# Surrogate-model predictions for possibly hypothetical materials (not first-principles results)

Task: estimate the ML-r2SCAN result for Sr2CrFe9Si12 in P2_1.
Answer: bare plasma frequency ω_pl 0.83 eV

Q: What does ML-r2SCAN give for Ca2La2AlCoSiRu in P-6m2?
A: The bare plasma frequency ω_pl is 2.25 eV.

Q: What does ML-r2SCAN+rVV10 give for Mg3LaTe4 in I4/mmm?
A: The bare plasma frequency ω_pl is 3.13 eV.

Q: What does ML-r2SCAN give for BaZn2GaP in I4mm?
A: The bare plasma frequency ω_pl is 3.48 eV.

Q: What does ML-r2SCAN give for Mg4Pt3Hg in R-3m?
A: The bare plasma frequency ω_pl is 6.77 eV.

Task: estimate the ML-r2SCAN result for Gd2PtP in I4_1/a.
Answer: bare plasma frequency ω_pl 2.37 eV

Task: estimate the ML-r2SCAN, from the Fermi surface result for Ca3Zn2Co4Ge8 in Cm.
Answer: mean plasma energy ħω_p 2.89 eV

Q: What does ML-r2SCAN give for Tb4Cu8Hg2Ir5 in Immm?
A: The bare plasma frequency ω_pl is 3.09 eV.

Q: What does ML-r2SCAN give for Fe5Co9Ni5GeB14 in R3m?
A: The bare plasma frequency ω_pl is 2.08 eV.

Q: What does ML-r2SCAN give for Ca2Ir4AuAs3 in P-4m2?
A: The bare plasma frequency ω_pl is 3.26 eV.

Task: estimate the ML-r2SCAN result for MgSc2V12Si3Sb3 in Pmmm.
Answer: bare plasma frequency ω_pl 1.88 eV

Q: What does ML-r2SCAN give for Hf2Ni3B4Pt6Au7 in Cmcm?
A: The bare plasma frequency ω_pl is 3.59 eV.

Task: estimate the ML-r2SCAN result for Sc5NiZn4 in P4/mmm.
Answer: bare plasma frequency ω_pl 4.26 eV

Task: estimate the ML-r2SCAN result for Sr2Cu4GeSi3 in R-3.
Answer: bare plasma frequency ω_pl 5.18 eV

Task: estimate the ML-r2SCAN result for Ba4AuIn2 in I4/mmm.
Answer: bare plasma frequency ω_pl 2.72 eV

Task: estimate the ML-r2SCAN result for Sr3ScVCuSb4 in P3m1.
Answer: bare plasma frequency ω_pl 1.18 eV

Q: What does ML-r2SCAN give for Dy2Ni3Hg4 in Pm-3m?
A: The bare plasma frequency ω_pl is 3.89 eV.

Q: What does ML-r2SCAN give for S2SrCa9 in P4/mmm?
A: The bare plasma frequency ω_pl is 2.68 eV.

Q: What does ML-r2SCAN give for Ba2RuMn in P4/mmm?
A: The bare plasma frequency ω_pl is 2.52 eV.

Q: What does ML-r2SCAN give for YZrBa2Al2 in P-3m1?
A: The bare plasma frequency ω_pl is 2.37 eV.

Q: What does ML-r2SCAN give for LaAu8In2 in C2/m?
A: The bare plasma frequency ω_pl is 4.50 eV.

Q: What does ML-r2SCAN give for Ba2Ag2Hf15 in R-3m?
A: The bare plasma frequency ω_pl is 2.18 eV.

Task: estimate the ML-r2SCAN+rVV10 result for Ca2CuAs2 in C2/m.
Answer: bare plasma frequency ω_pl 0.61 eV

Q: What does ML-r2SCAN give for TiTaNb14 in P4/mmm?
A: The bare plasma frequency ω_pl is 6.86 eV.

Q: What does ML-r2SCAN give for CaO2Ge2 in P4/nmm?
A: The bare plasma frequency ω_pl is 5.01 eV.

Q: What does ML-r2SCAN give for Ca5HfAg2 in I4/mcm?
A: The bare plasma frequency ω_pl is 2.13 eV.

Task: estimate the ML-r2SCAN result for Ni4RhPt in P4/mmm.
Answer: bare plasma frequency ω_pl 6.49 eV

Task: estimate the ML-r2SCAN result for NbV6Mo12 in P-1.
Answer: bare plasma frequency ω_pl 6.22 eV

Task: estimate the ML-r2SCAN result for CaSc5Ni4 in P4/mmm.
Answer: bare plasma frequency ω_pl 4.22 eV

Q: What does ML-r2SCAN give for Sr2Gd2In6Fe21 in Pmm2?
A: The bare plasma frequency ω_pl is 2.60 eV.

Q: What does ML-r2SCAN give for Ca4Ni2Zn5 in P2/m?
A: The bare plasma frequency ω_pl is 4.30 eV.

Task: estimate the ML-r2SCAN result for CaPt4Zn2Al in R-3m.
Answer: bare plasma frequency ω_pl 5.66 eV